Estimates, from a fitted model

ML-estimated band gap [eV]
AgAlS4Sn | 2.32
Mo₂BaCs₂O₈ | 4.40
HSi₂YbO₆ | 4.32
BaAg₂GeTe₄ | 0.93
Ge₀.₁₆Sn₀.₈₄Sb₄Te₇ | 0.34
Ce3Ni0.98Co0.02GaS7 | 1.62
LuRb₂CsCl₆ | 7.03
MgSb₀.₀₄Al₀.₉₆PO₅ | 7.34
Ga₂SiAg₂O₆ | 3.29
SnCdRb₂Te₄ | 1.34
K₀.₉₅Cs₀.₀₅IO₃ | 3.92
Cu₀.₆₃₅Ga₀.₅₈₉In₀.₀₃₁Ge₀.₃₇₅S₂ | 2.34
Mo₀.₁₄W₀.₈₆S₂ | 2.09
SrH₄Li₂ [#141] | 4.30
Cd₃TlSb₂Br₃ | 1.79
NaGe₃B₃ | 1.46
Ga₂Ca₃As₄ [#58] | 1.18
Cs₃Bi₁.₇Cr₀.₃Br₉ | 2.25
SrRb2Ge2Se6 | 2.22
Mn0.96Fe0.04Pb2O4 | 1.66
TaY₈Ba₄S₂₈ | 2.07
CdBiP₀.₉₉Sb₀.₀₁Se | 0.72
PbS0.3O0.7 | 1.53
MgGa0.71Fe0.29O2 | 3.19
Al₀.₉₁Ga₀.₀₉As₀.₅₅₉Sb₀.₄₄₁ | 1.58
PrSr₂Cl₇ | 6.25
NaAl3PbO7 [Pna21] | 3.64
KBCdO₃ [#174] | 3.87
Cu₃Ba₂RbS₅ | 0.71
EuGe₂N₂O₂ | 2.27
CH₆InI₄N₃ | 2.38
BaSb₄Te₇ | 0.42